These calculated values have been blurred a little, so none is exact

| crystal | space group | system | functional | remark | result |
|---|---|---|---|---|---|
| monoclinic HZO | Pc | lanthanum-for-hafnium substitution paired with a titanium-for-hafnium substitution, ordered alloy structure | approximate HSE06 | the host may rearrange around La_Hf–Ti_Hf(+1) | ε(1+/0) − Ev 0.63 eV |
| alpha-Al2O3 | R-3c | vacancy of Al next to a vacancy of O | approximate HSE06 | the host may rearrange around v_Al–v_O(-3); v_Al can rearrange into a lower defect | Eb (V(Al)′′′ + V(O)× → (V(Al)–V(O))′′′, > 0 is attractive) -0.1 eV |
| 4H-silicon carbide | - | silicon vacancy paired with the oxygen interstitial | approximate HSE06 | v_Si–O_i can rearrange into a lower defect; v_Si can rearrange into a lower defect | Eb (V(Si)′ + O(i)× → (V(Si)–O(i))′, > 0 is attractive) 2.61 eV |
| alpha-quartz silicon dioxide | P3_221 | phosphorus-for-silicon substitution paired with a sulfur-for-oxygen substitution | approximate HSE06 | - | ε(2+/1+) − Ev -0.18 eV |
| monoclinic HfO2 | P21/c | Lu on Hf's site next to Sr on Hf's site | approximate HSE06 | the host may rearrange around Lu_Hf–Sr_Hf(0); the host may rearrange around Lu_Hf–Sr_Hf(-1) | ε(0/1−) − Ev 1.14 eV |
| zircon-type hafnium orthosilicate | I4_1/amd | Mo(i) diffusion, charge state +2, unpaired electrons: 2 | approximate r2SCAN | - | migration barrier height along [0 0 1] 1.26 eV |